These calculated values have been blurred a little, so none is exact

At the approximate DFT-r2SCAN level, Co-vacancy-assisted migration of Co-site Ge in hcp Co shows a migration barrier (in all three dimensions) of 1.48 eV.
According to approximate DFT-r2SCAN, O-vacancy-assisted migration of O-site C in α-quartz SiO2 (neutral, unpaired electrons: 2) (remark: The r2SCAN search in the smaller supercell gave a path whose top lies 0.2 eV above this path's highest saddle in that same cell) has a migration barrier (in all three dimensions) of 4.38 eV.
At the approximate DFT-HSE06 level, Cl migration by the interstitial mechanism in CdTe (F-43m) (zinc-blende, charge +1) shows a migration barrier (in all three dimensions) of 0.28 eV.
According to approximate DFT-r2SCAN, C migration by the interstitial mechanism in LiTaO3 (R3c) (rhombohedral, charge +4) (remark: In r2SCAN a form with the displaced host atom further from the guest, or the host further rearranged, lies up to 0.2 eV below the lowest compact form) has a migration barrier (in all three dimensions) of 1.65 eV.
According to approximate DFT-r2SCAN, migration of the Mg interstitial in β-Ga2O3 (+2 charge state) has a migration barrier (along [0 1 0]) of 0.8 eV.
According to approximate DFT-r2SCAN, N-vacancy-assisted migration of N-site C in orthorhombic Si2N2O (neutral) has a migration barrier (along [0 0 1]) of 4.81 eV.
At the approximate DFT-r2SCAN level, migration of the Cu interstitial in monoclinic HfO2 (+2 charge state, unpaired electrons: 1) shows a migration barrier (in all three dimensions) of 3.27 eV.
According to approximate DFT-r2SCAN, Y-vacancy-assisted migration of Y-site Sc in bixbyite Y2O3 (-3 charge state) has a migration barrier (in all three dimensions) of 2.53 eV.
At the approximate DFT-HSE06 level, Sb migration by the interstitial mechanism in ZrSiO4 (I41/amd) (zircon-type, charge -1) shows a migration barrier (along [0 0 1]) of 0.24 eV.
At the approximate DFT-r2SCAN level, Nb-vacancy-assisted migration of Nb-site Zn in bcc Nb shows a migration barrier (in all three dimensions) of 0.76 eV.
According to approximate DFT-r2SCAN, migration of the H interstitial in zinc-blende ZnTe (+1 charge state) has a migration barrier (in all three dimensions) of 0.28 eV.
According to approximate DFT-HSE06, migration of the Au interstitial in rutile TiO2 (+3 charge state) (remark: The test that the top is a first-order saddle didn't settle) has a migration barrier (along [0 0 1]) of 0.5 eV.
According to approximate DFT-r2SCAN, migration of the F interstitial in C54 TiSi2 has a migration barrier (along [3 0 -1]) of 1.1 eV.
At the approximate DFT-HSE06 level, migration of the As interstitial in fluorite-type CaF2 (+3 charge state) (remark: 3 of the search's elastic bands or relaxations gave no result, which could hide a lower path; r2SCAN's barrier changed by -0.37 eV from the smaller supercell to the larger, so it may not be converged in the cell's size; The lowest form's or the saddle's largest moves, in the smaller cell and then in HSE06, add up to over 0.8 Å, so HSE06's value is less sure) shows a migration barrier (in all three dimensions) of 2.27 eV.
At the approximate DFT-HSE06 level, N-vacancy-assisted migration of N-site C in wurtzite AlN (+2 charge state) shows a migration barrier (within the (0 0 1) plane) of 3.22 eV.
According to approximate DFT-r2SCAN, migration of the Au interstitial in corundum Al2O3 (-1 charge state) (remark: In r2SCAN a form with the displaced host atom further from the guest, or the host further rearranged, lies up to 0.1 eV below the lowest compact form) has a migration barrier (in all three dimensions) of 0.98 eV.